Machine-learning estimates for known or invented materials (not simulated directly).

Ag3 Ce2 Po6 U1 [No. 12] was studied in ML-r2SCAN+rVV10, where its mean electron effective mass equals 3.3 m_e.
Ca1 Mg7 N8 Nb1 O16 Ta7 [No. 2] was studied in ML-r2SCAN, where its mean electron effective mass equals 1.14 m_e.
O8 Pa1 Pb1 Pr1 Zr1 [No. 21] was studied in ML-r2SCAN, where its mean electron effective mass equals 0.81 m_e.
Bi3 Ho1 O6 [No. 148] was studied in ML-r2SCAN, where its mean electron effective mass equals 1.04 m_e.
K4Y3US8 [R-3m] was studied in ML-r2SCAN+rVV10, where its mean electron effective mass equals 0.54 m_e.
Within ML-r2SCAN+U, As1 Cr1 O6 W1 [No. 102] is found to have a mean electron effective mass of 1.92 m_e.
Within ML-r2SCAN+U, Fe2 Mn3 O24 P6 Ta1 [No. 8] is found to have a mean electron effective mass of 3.2 m_e.
Within ML-r2SCAN+rVV10, Ca1 La6 O12 Sr2 [No. 2] is found to have a mean electron effective mass of 0.99 m_e.
Within ML-r2SCAN+rVV10, In1 Se3 Y1 Zn1 [No. 63] is found to have a mean electron effective mass of 0.64 m_e.
Li1 Lu1 Se2 [No. 19] was studied in ML-r2SCAN, where its mean electron effective mass equals 0.64 m_e.
Br4 O7 Se2 Y8 [No. 15] was studied in ML-r2SCAN, where its mean electron effective mass equals 1.45 m_e.
La1 Na1 S4 Si1 [No. 4] was studied in ML-r2SCAN+rVV10, where its mean electron effective mass equals 1.65 m_e.
Cd1 Ga2 S3 Se1 [No. 1] was studied in ML-r2SCAN, where its mean electron effective mass equals 0.224 m_e.
Within ML-r2SCAN, Ca4 Ge3 H2 O11 [No. 40] is found to have a mean electron effective mass of 0.48 m_e.
Al1 Bi2 K2 Na1 [No. 190] was studied in ML-r2SCAN+rVV10, where its mean electron effective mass equals 0.096 m_e.
B24 Br1 H22 I1 Mg2 O8 [No. 2] was studied in ML-r2SCAN+rVV10, where its mean electron effective mass equals 2.21 m_e.
Within ML-r2SCAN+rVV10, Bi4 S1 Se5 [No. 11] is found to have a mean electron effective mass of 0.275 m_e.
Within ML-r2SCAN, TaAs2O7 [Pa-3] is found to have a mean electron effective mass of 1.37 m_e.
Within ML-r2SCAN, K1 S8 V5 [No. 8] is found to have a mean electron effective mass of 3.5 m_e.
Cl2 F4 Os1 Tl2 [No. 12] was studied in ML-r2SCAN, where its mean electron effective mass equals 23.9 m_e.
Cr1 O12 P3 Ti1 Zn1 [No. 161] was studied in ML-r2SCAN+U, where its mean electron effective mass equals 21.7 m_e.
Cr1 Fe1 Na2 S4 [No. 7] was studied in ML-r2SCAN, where its mean electron effective mass equals 5.9 m_e.
Within ML-r2SCAN+rVV10, K4 Mo3 O6 Rb2 S6 [No. 143] is found to have a mean electron effective mass of 4.0 m_e.
Ag1 Br12 Cs3 Pb3 Sn1 [No. 1] was studied in ML-r2SCAN+rVV10, where its mean electron effective mass equals 0.58 m_e.